Estimated by a model fitted to DFT

Compound, Theory, Remark, W_sep [J/m2]
NiGe(001) (Pnma)/Ga₂Te₅(121) (I4/m) stack, ML-estimated r2SCAN+rVV10, this method failed a lab check: work of separation, 1.1
Nb(110)/NbC(110) (rock salt type) interface, ML-estimated r2SCAN+rVV10, "this method has passed no lab check, and failed one on pairs that react", 5
TiTc(111) (Pm3̄m)/BaMg₂Bi₂(0001) (P3̄m1) stack, ML-estimated r2SCAN+rVV10, this method failed a lab check: work of separation, 2.4
Mg(0001) (P6₃/mmc)/CuGaO₂(011̄2) (R3̄m) stack, ML-estimated r2SCAN+rVV10, this method failed a lab check: work of separation, 0.9
Pnma Pt3Ge2(001) on Fm-3m GeTe(111), ML-estimated r2SCAN+rVV10, this method failed a lab check: work of separation, 1
Be(101̄1) (P6₃/mmc)/TeO₃(112̄0) (R3̄c) stack, ML-estimated r2SCAN+rVV10, this method failed a lab check: work of separation, 6.1
MnPt(101) (P4/mmm)/MnAs(101̄0) (P6₃/mmc) stack, ML-estimated r2SCAN+rVV10, -, 2.2
Pmmn Cu3Al(001) on Fm-3m NdS(100), ML-estimated r2SCAN+rVV10, -, 1.7
HfSiS(001) (P4/nmm)/In(001) (I4/mmm) stack, ML-estimated r2SCAN+rVV10, -, 0.4
P63/mmc Zr2InN(10-10) on Im-3m Nb(110), ML-estimated r2SCAN+rVV10, -, 2
CuZn(110) on MgCO3(10−14) (calcite structure), ML-estimated r2SCAN+rVV10, this method failed a lab check: a work of adhesion's change between two substrates, 0.5
Co₂FeAl(110) (Fm3̄m)/TaN(101̄0) (P6̄m2) stack, ML-estimated r2SCAN+rVV10, -, 2.6
ZrAl₃(001) (I4/mmm)/Ba₂NF(101̄4) (R3̄m) stack, ML-estimated r2SCAN+rVV10, this method failed a lab check: work of separation, 1.6
NbSb₂(201̄) (C2/m)/Ta₂C(011̄1) (P3̄m1) stack, ML-estimated r2SCAN+rVV10, -, 2.5
Si(110) (Fd3̄m)/ZnS(100) (F4̄3m) stack, ML-estimated r2SCAN+rVV10, -, 1.4
Ca(111)/RhSi(110) (FeSi type) interface, ML-estimated r2SCAN+rVV10, "this method has passed no lab check, and failed one on pairs that react", 2.6
MgRh₂O₄(110) (Fd3̄m)/LiI(110) (Fm3̄m) stack, ML-estimated r2SCAN+rVV10, -, 1.5
ZnSe(100) (F4̄3m)/MgBe₂N₂(101̄1) (P3̄m1) stack, ML-estimated r2SCAN+rVV10, -, 0.6
MoB(001) (I4₁/amd)/Cr₅B₃(112) (I4/mcm) stack, ML-estimated r2SCAN+rVV10, -, 5.2
K₃Bi(0001) (P6₃/mmc)/ZnRh₂O₄(111) (Fd3̄m) stack, ML-estimated r2SCAN+rVV10, -, 1.9
R-3m Bi(0001) on Pm-3m CoGa(110), ML-estimated r2SCAN+rVV10, -, 1.2
NiSi(111) (Pnma)/RbSmS₂(101̄4) (R3̄m) stack, ML-estimated r2SCAN+rVV10, this method failed a lab check: work of separation, 1.2
Fd-3m LaMg2(100) on I-42d AgGaSe2(101), ML-estimated r2SCAN+rVV10, this method failed a lab check: work of separation, 2.2
MgF₂(110) (P4₂/mnm)/Na₂O(110) (Fm3̄m) stack, ML-estimated r2SCAN+rVV10, -, 0.6